At the ML-r²SCAN+rVV10 with HSE06 band edges level, cubic TbHg(110) deposited on tetragonal Ag$_{2}$BaGeS$_{4}$(001) (remark: this method failed a lab check; 4f levels left out) shows a barrier height Φ$_{Bn}$ of 0.45 eV. At the ML-r²SCAN level, Na2IrH2F8 (C2/m) shows an effective hole mass of 19.1 m_e. At the ML-r²SCAN with HSE06 band edges level, chromium incorporated on the zirconium sublattice in Sc$_{2}$ZrO$_{5}$ (P-1, #2) (growth conditions giving the lowest defect formation energy) (remark: further charges may be stable) shows a ΔH$_{f}$ (E$_{F}$ = E$_{VBM}$ + E$_{g}$/2) of 0.91 eV. According to ML-r²SCAN, amorphous Si59La41 oxide (remark: a learned potential made the glass) has a form. energy of -3.28 eV per atom. According to ML-r²SCAN+rVV10, Ce2 K1 Lu1 Rb2 Se7 (Cmce, #64) has a bulk modulus of 33.2 GPa. According to ML-r²SCAN+rVV10, orthorhombic GeS(100) on top of cubic ZnS(111)A (remark: this method failed a lab check) has a W$_{sep}$ of 0.50 J m⁻². At the ML-r²SCAN+rVV10 level, a-In–Ge–Te (32 at.% In, 28 at.% Ge and 40 at.% Te) (remark: a learned potential made the glass) shows an energy of formation from the elements of -0.09 eV per atom. According to ML-r²SCAN+U, Ca$_{8}$Ta$_{3}$Ti$_{4}$BiO$_{24}$ (Cc, #9) has a bulk modulus of 154 GPa. According to ML-r²SCAN, averaged at 300 K, over all directions, Ba$_{14}$Zr$_{8}$TiPb$_{7}$O$_{46}$ (P-1, #2) has an average hole effective mass of 2.48 m_e. At the ML-r²SCAN level, Ba$_{8}$Zr$_{4}$Ti$_{4}$S$_{3}$O$_{21}$ (P2$_{1}$/c, #14) (absolute temperature 300 K) shows a monoisotopic lattice thermal conductivity of 2.25 W/(m·K). According to ML-RPBE, the (001) facet of Pt$_{6}$SnPo$_{2}$ (I4mm, #107) has an OH adsorption energy (RPBE) of 0.96 eV. According to ML-r²SCAN+rVV10 with HSE06 band edges, the trigonal Pr$_{2}$O$_{3}$(0001)/rhombohedral NdAlO$_{3}$(10-14) heterointerface (remark: 4f levels left out) has a valence band offset E$_{v}$(Pr$_{2}$O$_{3}$) − E$_{v}$(NdAlO$_{3}$) of 0.49 eV. At the ML-r²SCAN level, Zr$_{7}$InFe$_{3}$N$_{12}$ (Pmc2$_{1}$, #26) shows a formation enthalpy of -1.27 eV per atom. At the ML-r²SCAN+rVV10 with HSE06 band edges level, monolayer MoSe$_{2}$/WSi$_{2}$(110) (remark: this method failed a lab check) shows a barrier height Φ$_{Bn}$ of 0.60 eV. At the ML-r²SCAN+rVV10 level, a bilayer of GeP$_{2}$Se$_{6}$ (remark: this method failed a lab check) shows a work of separation W$_{sep}$ of 0.270 J m⁻². According to an ML model of a dielectric-dependent hybrid + spin-orbit coupling, the junction between AgNbO$_{3}$ and LaYO$_{3}$, pseudomorphic on PbZrO$_{3}$(001) (remark: this method failed a lab check) has a conduction band offset E$_{c}$(LaYO$_{3}$) − E$_{c}$(AgNbO$_{3}$) of 3.72 eV.